Neural-network predictions for real and hypothetical materials

[ML-r2SCAN meta-GGA] Ag₂AuCrS₄ (#55): κ_L (avg., isotopically pure, 300 K, r2SCAN-BTE) = 4.0 W/(m K)
[ML-r2SCAN+rVV10] NdTe(100) on BaSnO₃(100) (remark: this method failed a lab check): work of separation = 2.06 J/m2
[ML-HSE06 hybrid DFT] SrAuScS₃ (#62), yttrium-on-gold substitution (remark: further charges may be stable): (0/+) donor level above the valence band = 1.42 eV
[ML-r2SCAN+rVV10] WC-terminated W₂C(110) (ζ-Fe2N structure)–Nb(110) interface (remark: this method failed a lab check): work of separation = 4.95 J/m2